{"formula": "triclinic CrSn(AlO₃)₂", "sg": "P-1", "xc": "ML-r2SCAN+U", "C11 [GPa]": 342}
{"formula": "monoclinic C₇H₇BrCuNO", "sg": "P2₁/c", "xc": "ML-r2SCAN + spin-orbit coupling", "r²SCAN energy gap with spin-orbit interaction [eV]": 1.2}
{"formula": "cubic Ba₂PbWO₆", "sg": "Fm-3m", "xc": "ML-r2SCAN + spin-orbit coupling", "VB spin-splitting coefficient α [eV Å]": 0.000}
{"formula": "hexagonal TiV₂In₃B₃", "sg": "P6/mmm", "xc": "ML-r2SCAN", "estimated energy gap including spin-orbit interaction [eV]": 0.0}
{"formula": "WRhPd", "sg": "Cmcm", "xc": "ML-r2SCAN", "cohesive energy per atom [eV per atom]": 6.0}
{"formula": "hexagonal SrCu₅", "sg": "P6/mmm", "xc": "ML-r2SCAN", "vibrational free energy at 600 K [meV atom⁻¹]": -177}
{"formula": "AlGaSe3", "sg": "Cmc21", "xc": "ML-r2SCAN+rVV10", "ΔE to next CB [eV]": 0.2}
{"formula": "Ba9Sr3Ti8Ir4O36", "sg": "P-1", "xc": "ML-r2SCAN+U", "ΔE to next VB (same spin) [eV]": 0.01}